Estimates only: a machine-learned model predicted what each named method would give, and no value below is a calculation or measurement. Some random noise has been added.

Next is the complex formed when the Cr interstitial joins a complex of one vacancy and two Ge on adjoining lattice sites in silicon, where ML-HSE06 puts the attachment energy (one extra neutral interstitial joining a neutral cluster, positive if bound) at about 2.7 eV.
Next is the nearest-neighbour pair of the Pt_i defect and interstitial Al in WSe2 (P63/mmc), where ML-HSE06 puts the neutral binding energy (referenced to the two isolated neutral defects, positive if pairing is favoured) at 1.0 eV.
The table lists the ML-HSE06 pair binding strength (energy by which the neutral pair lies below its separate neutral constituents) for BN (F-43m) with Cu at an interstitial site sitting right next to the V_N defect as about 7.7 eV.
ML-HSE06 predicts the binding energy (cost of moving the two defects far apart, all species neutral) for the first-neighbour pair formed by Re on the Si sublattice and substitutional Ag in Si to be about 0.3 eV.
Note on a single In atom replacing Ge in the interfacial region of Ru2Si/Ge(111) (remark: an idealized interface): segregation energy (dopant energy at the best interface site minus that inside the semiconductor) with ML-r2SCAN is about -0.75 eV.
The work of separation that ML-r2SCAN+rVV10 assigns to Co(0001) on baddeleyite-type ZrO2(001) with 0.13 ML of C trapped beneath the film (remark: this method failed a lab check: a work of adhesion's change between two substrates) is 1.3 J/m2.
What does ML-r2SCAN give for the dopant segregation energy of an interstitial N atom at the interface between RhSi and SiGe(110) (remark: an idealized interface)? -2.1 eV.
With the ML-HSE06 functional, the total binding energy for a complex of one vacancy and one Se and one Sn on adjoining lattice sites in silicon (remark: all defects neutral) works out to about 3.7 eV.
Using ML-r2SCAN, we find that the impurity-modified work of separation for a layer of Tl(0001) on a substrate of Li2SiO3(100) (lithium metasilicate structure) with 3.0e14 atoms/cm² of B sandwiched between them (remark: not checked against measurements) is 0.2 J/m2.
The ML-r2SCAN functional places the relaxed film-substrate work of separation for Li(110) on Ta2C(0001) (anti-CdI2 structure) with a sheet density of 9.2e14 P atoms per cm² trapped beneath the film (remark: not checked against measurements) at 2.3 J/m2.
For the pair binding energy of one Al atom in place of a host Ge atom paired with one Mn atom in an interstitial position at nearest-neighbour distance in SiGe (remark: all defects neutral), ML-HSE06 yields 1.26 eV.
For interstitial Ta at the Pt (fcc)/Si(110) interface (remark: an idealized interface), the ML-r2SCAN bulk-to-interface segregation energy is about -2.6 eV.
We report the ML-HSE06 defect-pair binding energy (all species neutral, positive for attraction) for the nearest-neighbour configuration of a single Li interstitial and a vacancy on the O sublattice in Al2O3 (R-3c) as 2.10 eV.
For Au(001)/HfSiO4(100) (zircon structure) with an amount of C equivalent to 0.22 ML between film and substrate (remark: this method failed a lab check: a work of adhesion's change between two substrates), the ML-r2SCAN+rVV10 relaxed separation work (lower of the values for leaving the impurity on the film or on the substrate) is 0.5 J/m².
At the ML-r2SCAN level, the work of separation (relaxed, with the impurity staying on whichever surface gives the lower energy) for CuAu(101) in contact with LaAlO3(10-10) (rhombohedral perovskite structure) across an interface containing an amount of F equivalent to 0.54 ML (remark: not checked against measurements) is 1.5 J/m2.
If you need the dopant segregation energy for Al on a host lattice site at the interface that SiGe(001) forms with YSi (CrB type) (remark: an idealized interface), ML-r2SCAN gives -1.0 eV.
